Q: What does ML-r2SCAN meta-GGA give for crystalline Zr3AlC4 on amorphous Al2O3 with 7 O/nm² between them (remark: a learned potential made the glass; this method failed a lab check)?
A: The effective work function is 4.3 eV.

Task: estimate the ML-r2SCAN on a learned potential's paths result for Al hopping between interstitial positions in ScAl3As4 [P-43m] (ion charge: 3, path: the easiest).
Answer: diffusion barrier 1.0 eV

Task: estimate the ML-r2SCAN meta-GGA result for Ir5InGa [P4/mmm].
Answer: estimated band gap 0.0 eV

Task: estimate the ML-r2SCAN+rVV10 result for a (10-14)-oriented surface of bismuth sulfide [R-3m] (from the bulk band edges).
Answer: ionization energy 5.4 eV